Q: What does ML-r²SCAN give for hexagonal YNbS$_2$ (P$\bar{6}$m2, hexagonal)?
A: The G-modulus is 79 GPa.

Q: What does ML-r²SCAN+rVV10 give for the (111) surface of NiRh2Se4 (Fd-3m)?
A: The specific surface energy is 1.0 J m⁻².

Q: What does ML-r²SCAN, quasi-harmonic to first order give for tetragonal HfMg$_3$SiC$_2$N$_2$ (P4/mmm, tetragonal)?
A: The average linear CTE at 300 K (r2SCAN) is 8 ×10⁻⁶ K⁻¹.

Q: What does ML-r²SCAN with HSE06 band edges give for the Nb$_4$N$_5$/c-BN(110) interface (remark: this method failed a lab check)?
A: The n-type Schottky barrier is 2.9 eV.

Q: What does ML-r²SCAN give for Pr7Pt2Au2In (I4/mmm) (remark: 4f levels left out)?
A: The predicted energy band gap is 0.0 eV.

Task: estimate the ML-r²SCAN with HSE06 band edges result for Cu on Ge's site in ZnGeP2 (I-42d) (remark: further charges may be stable).
Answer: charge-state transition level (0/-1) referenced to the VBM 0.4 eV

Q: What does ML-r²SCAN give for KTl2TaO4 (Imm2)?
A: The effective mass (holes) is 1.4 mₑ.

Q: What does an ML model of a dielectric-dependent hybrid + SOC give for a KNbO$_3$/Sr$_{0.5}$Pb$_{0.5}$Hf$_{0.5}$Ti$_{0.5}$O$_3$ heterostructure, strained to PbZr$_{0.75}$Ti$_{0.25}$O$_3$ (001) (remark: this method failed a lab check)?
A: The conduction band step from KNbO$_3$ to Sr$_{0.5}$Pb$_{0.5}$Hf$_{0.5}$Ti$_{0.5}$O$_3$ is 1.3 eV.